A fitted model's guesses for real and hypothetical materials

We ran ML-HSE06 on Ba2SrSnTe4 (P-1) and found that its estimated band gap is 2.1 eV. When Hf3Mg4Zr3Ti2Si12 (R-3m) is calculated with ML-HSE06, the estimated band gap is 0.0 eV. When K2CaPb(CO3)2F2 (Pmm2) is calculated with ML-HSE06, the estimated band gap is 5.3 eV. When Nb6C5O (C2/m) is calculated with ML-HSE06, the estimated band gap is 0.0 eV. We ran ML-HSE06 on Y2MnPdO6 (P21/c) and found that its estimated band gap is 1.9 eV. We ran an ML model of an optimally tuned hybrid with spin-orbit coupling on Tl3VO4 (Pmn21) and found that its estimated band gap is 3.4 eV. When Zn3Ta4O12F2 (P21/c) is calculated with ML-HSE06, the estimated band gap is 5.0 eV. We ran ML-HSE06 on Pb3Se2Cl2 (C2/m) and found that its estimated band gap is 1.7 eV. When La7AlIn7GaN16 (P3) is calculated with ML-HSE06, the estimated band gap is 2.1 eV. We ran ML-HSE06 on BaRhSiC (Pm) and found that its estimated band gap is 0.0 eV. When Cs2BeSnTe4 (I-4) is calculated with ML-HSE06, the estimated band gap is 1.6 eV. When Sr3Pd3Zn8 (Immm) is calculated with ML-HSE06, the estimated band gap is 0.0 eV. We ran ML-HSE06 on C14H18BrNOS (P21) and found that its estimated band gap is 4.6 eV. When C7H2AgAu3O2 (P21/c) is calculated with ML-HSE06, the estimated band gap is 1.9 eV. When Sr2Li3UZnS7 (P-1) is calculated with ML-DD-r2SCANH with spin-orbit coupling, the estimated band gap is 3.0 eV. When Cs3TiTe3 (C2/m) is calculated with ML-HSE06, the estimated band gap is 1.8 eV. We ran ML-HSE06 on GdSc3Cu2GeO9 (Pmm2) and found that its estimated band gap is 3.1 eV. When Cd5TeSe4 (I-4) is calculated with ML-HSE06, the estimated band gap is 1.5 eV. We ran ML-HSE06 on V2Os6C (P-3m1) and found that its estimated band gap is 0.0 eV. We ran ML-HSE06 on RbOsBr3F3 (Cm) and found that its estimated band gap is 2.1 eV. When K4Hf5O12 (P-3m1) is calculated with ML-DD-RSH-CAM with spin-orbit coupling, the estimated band gap is 6.3 eV. When Sm2SiTe (Pma2) is calculated with ML-HSE06 (remark: 4f levels left out), the estimated band gap is 0.0 eV. We ran ML-HSE06 on Rb4HI2Cl (P2/m) and found that its estimated band gap is 4.5 eV. When Sc8MnP8 (P63/mmc) is calculated with ML-HSE06 with spin-orbit coupling, the estimated band gap is 0.0 eV. When LiCdAl3As4 (P-43m) is calculated with ML-HSE06, the estimated band gap is 2.0 eV. We ran ML-HSE06 on CuIn4I2Cl2 (C2/m) and found that its estimated band gap is 0.0 eV. We ran ML-HSE06 on ZnLa2MnN5 (P21) and found that its estimated band gap is 1.0 eV. We ran an ML model of an optimally tuned hybrid with spin-orbit coupling on BaLaAuSeS2 (Cmcm) and found that its estimated band gap is 2.8 eV. We ran ML-HSE06 on ZnGa2SnP4 (I4/m) and found that its estimated band gap is 1.6 eV. When K3Ti2CoHg2H5Cl6 (P1) is calculated with ML-HSE06, the estimated band gap is 1.3 eV. We ran ML-HSE06 on BiGa3O6 (P-1) and found that its estimated band gap is 4.2 eV. We ran ML-HSE06 on Rb10Ag3O4 (R-3m) and found that its estimated band gap is 0.0 eV.